Fe3Ce3AsP2 (P-62m); ML-DFT (r2SCAN); S-wave velocity V_S 2.62 km/s
Zn4TeSe2S (I-42m); ML-DFT (r2SCAN); S-wave velocity V_S 2.42 km/s
Ca3Au5 (P-62m); ML-DFT (r2SCAN); S-wave velocity V_S 1.56 km/s
Au2Y2Pr (I4/mmm); ML-DFT (r2SCAN); S-wave velocity V_S 1.47 km/s
Ir4CaP3 (P4/mmm); ML-DFT (r2SCAN); S-wave velocity V_S 2.81 km/s
Sm3Zr3NbN8 (R-3m); ML-DFT (r2SCAN); S-wave velocity V_S 4.33 km/s
Ra6Si2GeO12 (C2/m); ML-DFT (r2SCAN); S-wave velocity V_S 2.04 km/s
Y3Rh2Ga2 (Pbcm); ML-DFT (r2SCAN); S-wave velocity V_S 2.31 km/s
SnLi2O2 (C2/c); ML-DFT (r2SCAN); S-wave velocity V_S 2.62 km/s
In7Sc (Fm-3m); ML-DFT (r2SCAN); S-wave velocity V_S 1.139 km/s
Tm4GeC2As (Pm); ML-DFT (r2SCAN); S-wave velocity V_S 2.72 km/s
Ti2Sr3O7 (Fmm2); ML-DFT (r2SCAN); S-wave velocity V_S 3.90 km/s
SiIrZn6 (Fm-3m); ML-DFT (r2SCAN); S-wave velocity V_S 2.38 km/s
Co2Zr3Ge3 (Cmcm); ML-DFT (r2SCAN); S-wave velocity V_S 3.36 km/s
La2ScPt4As3 (P-4m2); ML-DFT (r2SCAN); S-wave velocity V_S 1.76 km/s
RbNbGa2TeSe2 (P1); ML-DFT (r2SCAN); S-wave velocity V_S 1.71 km/s
Ca2Sc3Cu3Ge2O18 (P2/m); ML-DFT (r2SCAN); S-wave velocity V_S 3.97 km/s
ReV3Nb8Ti12B16 (P6/mmm); ML-DFT (r2SCAN); S-wave velocity V_S 4.97 km/s
ZnTi4C2S (P-6m2); ML-DFT (r2SCAN); S-wave velocity V_S 4.46 km/s
ordered NiGa0.2Al0.8 (P4/mmm); ML-DFT (r2SCAN); S-wave velocity V_S 3.37 km/s
RhCoAg2F8 (P2/m); ML-r2SCAN+U; S-wave velocity V_S 1.71 km/s
Gd2Sc3Sn19Ir24 (P4/mmm); ML-DFT (r2SCAN); S-wave velocity V_S 2.25 km/s
KHg(CN)2I (Cmcm); ML-r2SCAN+rVV10; S-wave velocity V_S 1.27 km/s
GaZn2Rh4Zr (P4/mmm); ML-DFT (r2SCAN); S-wave velocity V_S 2.86 km/s
Fe2MnMoP4 (Pmm2); ML-DFT (r2SCAN); S-wave velocity V_S 4.38 km/s
Zr4SrAg4 (C2/m); ML-DFT (r2SCAN); S-wave velocity V_S 1.96 km/s
Mn4Ho8Ba5O21 (I4/m); ML-DFT (r2SCAN); S-wave velocity V_S 2.86 km/s
SnIn6 (R-3); ML-DFT (r2SCAN); S-wave velocity V_S 1.087 km/s
RhNi7Co4 (P-1); ML-DFT (r2SCAN); S-wave velocity V_S 3.22 km/s
GaRuMnRh (F-43m); ML-DFT (r2SCAN); S-wave velocity V_S 3.29 km/s
AuCoTe2 (R-3m); ML-DFT (r2SCAN); S-wave velocity V_S 1.67 km/s
Os4NiPd (F-43m); ML-DFT (r2SCAN); S-wave velocity V_S 2.74 km/s